Estimates, from a fitted model

Columns: ML-estimated Debye temperature [K]; ML-estimated room-temperature thermal conductivity [W/(m K)]; ML-estimated bulk modulus [GPa]; ML-estimated melting point [K]; ML-estimated volume per atom [Å³ per atom]
CeZnPt2 190 16 120 1600 19.27
CsCSO 140 0.9 14.7 620 24.9
Nb<sub>2</sub>N<sub>3</sub> [#220] 630 13 312 2200 10.28
Pd<sub>3</sub>Bi 190 17 138 1300 16.80
Ca<sub>2</sub>H<sub>4</sub>Ni<sub>2</sub>O<sub>12</sub>Si<sub>3</sub> 580 3.1 92 1400 10.05
Pd<sub>5</sub>Au<sub>3</sub> 230 80 184 1600 15.50
SrAs<sub>2</sub>Se<sub>2</sub> 210 1.1 32.3 1100 26.7
LaFePO<sub>0.93</sub>F<sub>0.07</sub> 360 3.6 98 1800 16.80
Rb2Co3S4 [Ibam] 230 2.0 30.7 1300 22.6
NbSiRu [#46] 370 6.1 232 2200 14.58
NiSeSi 400 5.4 116 1300 15.46
Pt<sub>2</sub>Zr<sub>4</sub>O 200 2.3 181 2000 17.22
Sc<sub>2</sub>Zr<sub>4</sub>O 310 5.4 105 1700 20.0
LaLiS<sub>2</sub> 310 1.8 54 1700 21.9
Tm<sub>2</sub>B<sub>6</sub>Rh<sub>3</sub> 450 16 211 2100 11.37
AlSc<sub>3</sub> 390 12 68 1600 21.7
As<sub>2</sub>TiS<sub>6</sub> 230 1.8 19.1 760 22.5
Ga<sub>2</sub>LuBa<sub>5</sub> 120 0.59 17.6 900 42.5
AlBPd 400 35 170 1400 12.10
Cu<sub>0.5</sub>Ni<sub>0.5</sub>Sb<sub>3</sub> 220 15 70 780 24.4
PdCu<sub>3</sub>Rb<sub>2</sub>F<sub>12</sub> 260 1.4 35.2 860 14.55
Ni<sub>3</sub>HoS<sub>4</sub> [#223] 340 7.2 111 1500 15.97
LuSi<sub>3</sub> 410 24 100 1400 16.70
In2Ge0.6Si0.4 180 23 50.0 520 24.6
Mo<sub>2</sub>LaSi<sub>2</sub>C 420 16 163 2100 16.23
Cu<sub>3</sub>Rb<sub>2</sub>As<sub>3</sub> 200 5.2 30.5 1000 24.2
GdAg2Ge2 260 26 84 1400 19.58
CoNdC<sub>2</sub> 460 6.2 155 1900 13.03
Ag<sub>8</sub>CuCa<sub>2</sub>K<sub>4</sub>S<sub>9</sub> 220 0.44 42.5 1200 22.6
P4Pt3Se16 180 3.4 24.0 840 24.8
Hf<sub>2</sub>Na<sub>3</sub>O<sub>11</sub> [#14] 380 2.5 68 1100 12.64
C<sub>10</sub>H<sub>7.92</sub>F<sub>0.08</sub> 310 5.1 8.1 460 9.70